Surrogate-model predictions

Compound	Symmetry	System	Method	Remark	Result
zinc-blende GaAs	-	1NN complex of Se occupying one As site with a single C interstitial	ML-predicted HSE06	shallow levels aren't counted	0/-1 level relative to the VBM 1.23 eV
wurtzite GaN	-	substitutional Si on the N site and substitutional C on the N site on neighbouring sites	surrogate HSE06	shallow levels aren't counted	thermodynamic charge transition level (-1/-2) from the valence band 2.26 eV
bixbyite Y2O3	-	Mn_Y-W_Y pair	surrogate HSE06	shallow levels aren't counted	ε(+3/+2) referenced to the valence band edge 1.78 eV
bulk hexagonal BN	-	C_B-Y_B complex	ML-estimated HSE06	shallow levels aren't counted	0/-1 charge-state transition energy above the VBM 4.84 eV
β-Ga2O3	-	Sr_Ga substitutional defect immediately neighbouring substitutional In on the Ga site	ML-predicted HSE06	shallow levels aren't counted	transition level above valence band (+1/0) 0.6 eV
sinoite (Si2N2O)	-	nearest-neighbour pair of substitutional Zn on the Si site and the P_Si substitutional defect	surrogate HSE06	shallow levels aren't counted	thermodynamic charge transition level (+1/0) from the valence band 0.38 eV
crystalline InGaZnO4, with Ga and Zn ordered in rows	-	1NN complex of the Na-on-Ga substitution with a single Zr atom replacing In	ML-predicted HSE06	shallow levels aren't counted	ε(0/-1) above the valence band maximum 0.75 eV
rhombohedral LaAlO3	-	complex of a Ga atom occupying an Al site and substitutional N on the O sublattice	estimated HSE06	shallow levels aren't counted	E(+4/+3) − E_VBM 0.49 eV
quartz-type GeO2	-	first-neighbour pair formed by substitutional Sc on the Ge site and O occupying one Ge site	ML-estimated HSE06	shallow levels aren't counted	-2/-3 level, VBM-referenced 4.99 eV
monoclinic ZrO2	P21/c	Al_Zr-Si_Zr pair	ML-estimated HSE06	shallow levels aren't counted	ε(+1/0) − E_V 0.78 eV
polar orthorhombic HfO2	-	first-neighbour pair formed by S substituting for O and an interstitial Cu atom	ML-predicted HSE06	shallow levels aren't counted	+1/-1 thermodynamic level (from VBM) 4.85 eV
theta-Al2O3	-	zinc atom occupying an aluminum site paired with a hydrogen atom at an interstitial site	ML-predicted HSE06	shallow levels aren't counted	E(+1/0) − E_VBM 0.34 eV
zinc-blende SiGe	F-43m	S on the Ge sublattice in the first coordination shell of substitutional N on the Si site, an ordered alloy	ML-HSE06	shallow levels aren't counted	ε(0/-1) referenced to the valence band edge 1.06 eV
wurtzite AlN	-	nearest-neighbor pair of a Fe atom at an interstitial site and interstitial Fe	estimated HSE06	shallow levels aren't counted	transition level for +1/0 relative to the VBM 3.47 eV
hexagonal La2O3	-	Cu_i-O_i complex	ML-predicted HSE06	shallow levels aren't counted	transition level above valence band (-1/-3) 4.75 eV
ceria (CeO2)	-	Cd_Ce substitutional defect directly beside Sb on the Ce sublattice	estimated HSE06	shallow levels aren't counted	thermodynamic -1/-3 level above the valence band 3.11 eV
zinc-blende InP	F-43m	nearest-neighbour configuration of Be on the In sublattice and substitutional F on the P site	ML-HSE06	shallow levels aren't counted	transition level above valence band (+1/-1) 1.25 eV
HfSiO4	I41/amd	Ti occupying one Hf site and Ni on the Si sublattice on neighbouring sites	ML-HSE06	shallow levels aren't counted	E(+1/0) − E_VBM 0.5 eV
bixbyite Sc2O3	-	La_Sc-Mg_Sc complex	ML-predicted HSE06	shallow levels aren't counted	+1/0 charge-state transition energy above the VBM 0.82 eV
quartz (SiO2)	P3221	Mg on Si's site next to Sc on Si's site	estimated HSE06	shallow levels aren't counted	location of ε(+1/0) above the valence band edge 0.46 eV
4H-SiC	-	F at a Si site next to substitutional I on the C sublattice	ML-HSE06	shallow levels aren't counted	position of the +4/+2 level above the VBM 0.41 eV
diamond	-	nearest-neighbour configuration of one H atom in an interstitial position and a single Ag atom replacing C	estimated HSE06	shallow levels aren't counted	transition level for 0/-1 relative to the VBM 2.07 eV
silicon	-	interstitial Cr next to interstitial Cr	surrogate HSE06	shallow levels aren't counted	+1/0 thermodynamic level (from VBM) 0.99 eV
rutile SnO2	-	1NN complex of F at an interstitial site with a single Se atom replacing O	ML-HSE06	shallow levels aren't counted	+3/+1 level, VBM-referenced 0.86 eV
wurtzite ZnO	-	Re occupying one Zn site immediately neighbouring substitutional Ge on the Zn site	ML-predicted HSE06	shallow levels aren't counted	ε(+3/+2) above the valence band maximum 1.65 eV
bulk 2H-WS2	-	one Mg atom in place of a host W atom with the Ti-on-W substitution as its nearest neighbour	estimated HSE06	shallow levels aren't counted	thermodynamic charge transition level (-1/-2) from the valence band 0.79 eV
wurtzite BeO	P63mc	La_Be-Co_i pair	ML-predicted HSE06	shallow levels aren't counted	thermodynamic -2/-3 level above the valence band 9.53 eV
Hf0.5Zr0.5O2 in hafnia's polar orthorhombic form, with Hf and Zr in alternate (001) planes	-	V_Zr defect and Cu on the Zr sublattice side by side	surrogate HSE06	shallow levels aren't counted	-6/-7 level, VBM-referenced 3.75 eV
bixbyite In2O3	Ia-3	interstitial Cu atom paired with Zr at a site normally held by In at nearest-neighbour distance	estimated HSE06	shallow levels aren't counted	+3/+2 level, VBM-referenced 1.03 eV
rock-salt MgO	-	nearest-neighbor pair of strontium replacing a magnesium atom and a P_O substitution	surrogate HSE06	shallow levels aren't counted	transition level above valence band (+1/0) 2.41 eV